{"compound": "ZrTiSi", "space_group": "P63/mmc", "method": "ML-r2SCAN", "resistivity times mean free path [×10⁻¹⁶ Ω m²]": 42.6}
{"compound": "Y6InC3", "space_group": "P1, triclinic", "method": "ML-r2SCAN", "resistivity times mean free path [×10⁻¹⁶ Ω m²]": 51.7}
{"compound": "MoP", "space_group": "P63mc, hexagonal", "method": "ML-r2SCAN", "resistivity times mean free path [×10⁻¹⁶ Ω m²]": 16.7}
{"compound": "Y3Zn2Ge", "space_group": "P4/mmm, tetragonal", "method": "ML-r2SCAN", "resistivity times mean free path [×10⁻¹⁶ Ω m²]": 19.9}
{"compound": "Mg3Ni2Ga9", "space_group": "Immm, orthorhombic", "method": "ML-r2SCAN", "resistivity times mean free path [×10⁻¹⁶ Ω m²]": 15.2}
{"compound": "ScPb2O6", "space_group": "P-31m, trigonal", "method": "ML-r2SCAN", "resistivity times mean free path [×10⁻¹⁶ Ω m²]": 31.4}
{"compound": "Mg2AuIn8", "space_group": "P4/mmm, tetragonal", "method": "ML-r2SCAN", "resistivity times mean free path [×10⁻¹⁶ Ω m²]": 11.2}
{"compound": "BaLu2Bi2O", "space_group": "P4/mmm, tetragonal", "method": "ML-r2SCAN+rVV10", "resistivity times mean free path [×10⁻¹⁶ Ω m²]": 67}
{"compound": "Ba2Ni4InBi3", "space_group": "P-4m2, tetragonal", "method": "ML-r2SCAN+rVV10", "resistivity times mean free path [×10⁻¹⁶ Ω m²]": 16.8}
{"compound": "ZrPd4Y3", "space_group": "R-3m", "method": "ML-r2SCAN", "resistivity times mean free path [×10⁻¹⁶ Ω m²]": 12.1}
{"compound": "Mg5Ag12Al2", "space_group": "C2/m, monoclinic", "method": "ML-r2SCAN", "resistivity times mean free path [×10⁻¹⁶ Ω m²]": 13.4}
{"compound": "YNi8IrPt10", "space_group": "Cm, monoclinic", "method": "ML-r2SCAN", "resistivity times mean free path [×10⁻¹⁶ Ω m²]": 14.5}
{"compound": "Sr5Ni2Zn", "space_group": "I4/mcm", "method": "ML-r2SCAN", "resistivity times mean free path [×10⁻¹⁶ Ω m²]": 36.3}
{"compound": "La3MoC3", "space_group": "Cmcm", "method": "ML-r2SCAN", "resistivity times mean free path [×10⁻¹⁶ Ω m²]": 40.5}
{"compound": "HfCoIn5", "space_group": "P4/mmm", "method": "ML-r2SCAN", "resistivity times mean free path [×10⁻¹⁶ Ω m²]": 17.1}
{"compound": "NiPt6Ga2", "space_group": "C2/m, monoclinic", "method": "ML-r2SCAN", "resistivity times mean free path [×10⁻¹⁶ Ω m²]": 14.2}